Estimates for ideal, clean interfaces

## Ni(001) on Ni2B(112) (CuAl2 structure)
estimated r2SCAN+rVV10 results
remark: this method has passed no lab check, and failed one on pairs that react
work of interfacial separation per unit area: 4.43 J m⁻²

## Zr3GeO8(001) covered by HfGeO4(001)
estimated r2SCAN+rVV10 results
interface separation energy: 3.15 J m⁻²

## Cmcm CaAg(010) on I4/m Ti5Te4(110)
estimated r2SCAN+rVV10 results
interface separation energy: 0.9 J m⁻²

## P63/mmc Nd(0001) on C2/m MgV2O6(001)
estimated r2SCAN+rVV10 results
remark: this method failed a lab check: work of separation
interface separation energy: 2.11 J m⁻²

## Bi2MoO6(110) covered by SrPd5(10-10)
estimated r2SCAN+rVV10 results
remark: this method failed a lab check: work of separation
interface separation energy: 1.58 J m⁻²

## ThSe(100) covered by Fe(110)
estimated r2SCAN+rVV10 results
interface separation energy: 2.55 J m⁻²

## Ir3Si(001) covered by Hf3Ge(100)
estimated r2SCAN+rVV10 results
interface separation energy: 5.41 J m⁻²

## HoMg(100) covered by Ba3SnO(110)
estimated r2SCAN+rVV10 results
interface separation energy: 1 J m⁻²

## Cu2CdSnS4(001) covered by MnAs(10-10)
estimated r2SCAN+rVV10 results
remark: this method failed a lab check: work of separation
interface separation energy: 0.63 J m⁻²

## AlSb(110) covered by V6Si5(110)
estimated r2SCAN+rVV10 results
remark: this method failed a lab check: work of separation
interface separation energy: 1.73 J m⁻²

## HoHg(110) covered by BaAg2(121)
estimated r2SCAN+rVV10 results
interface separation energy: 1.53 J m⁻²

## Pt2Ge(10-11) covered by Pt2Si(101)
estimated r2SCAN+rVV10 results
interface separation energy: 2.94 J m⁻²

## P-3m1 TiSe2(0001) on P4/mmm TiAlN2(001) [rock salt (100)]
estimated r2SCAN+rVV10 results
interface separation energy: 1.64 J m⁻²

## interface between TiAl(101) and CoSi2(111) (fluorite type)
estimated r2SCAN+rVV10 results
remark: this method has passed no lab check, and failed one on pairs that react
work of interfacial separation per unit area: 3.48 J m⁻²

## Ga(010) on BaO-ended BaTiO3(001) (cubic perovskite structure)
estimated r2SCAN+rVV10 results
remark: this method failed a lab check: a work of adhesion's change between two substrates
work of interfacial separation per unit area: 0.59 J m⁻²

## BaAl2Te4(100) covered by BaPd(010)
estimated r2SCAN+rVV10 results
remark: this method failed a lab check: work of separation
interface separation energy: 0.43 J m⁻²